formula; theory; remark; ideal work of separation [J/m2]
hexagonal Mg(0001)/tetragonal ZnF₂(100), coincidence cell 3; ML-r2SCAN+rVV10; this method failed a lab check; 1.48
P-6m2 WN(0001) on F-43m ZnSe(110); ML-r2SCAN+rVV10; this method failed a lab check; 2.34
Cmc21 WP2(010) on P63/mmc MnAs(10-11), fit 2; ML-r2SCAN+rVV10; this method failed a lab check; 1.71
rhombohedral IrF₃(011̄2)/InSe(0001) (P6₃/mmc); ML-r2SCAN+rVV10; this method failed a lab check; 0.57
monoclinic BeP₂(111̄)/cubic KI(100); ML-r2SCAN+rVV10; this method failed a lab check; 0.34
hexagonal BN(0001)/tetragonal Ca₃BN₃(110); ML-r2SCAN+rVV10; this method failed a lab check; 0.42
cubic Pd(111)/trigonal Si₃N₄(101̄0); ML-r2SCAN+rVV10; this method failed a lab check; 2.55
tetragonal TeO₂(110)/orthorhombic Cu₂GeTe₃(121); ML-r2SCAN+rVV10; this method failed a lab check; 0.49
cubic Cs(110)/orthorhombic MgB₇(001); ML-r2SCAN+rVV10; this method failed a lab check; 0.95
tetragonal CdSiAs₂(110)/cubic LaTe(100); ML-r2SCAN+rVV10; this method failed a lab check; 1.06
cubic Cu₃NbSe₄(100)/monoclinic Ga₂O₃(100); ML-r2SCAN+rVV10; this method failed a lab check; 0.65
monoclinic Ta₂Te₃(201̄)/rhombohedral GeSb₂Te₄(0001), coincidence cell 2; ML-r2SCAN+rVV10; this method failed a lab check; 0.27
Cmcm NiB(010) on Fd-3m SrPd2(100); ML-r2SCAN+rVV10; this method failed a lab check; 2.50
cubic Cs₂ZrCl₆(111)/orthorhombic SiB₃(110); ML-r2SCAN+rVV10; this method failed a lab check; 0.41
orthorhombic Cu₂ZnSiS₄(010)/cubic BaZrO₃(100); ML-r2SCAN+rVV10; this method failed a lab check; 0.63
tetragonal BaO₂(001)/orthorhombic BaTiO₃(100); ML-r2SCAN+rVV10; this method failed a lab check; 1.06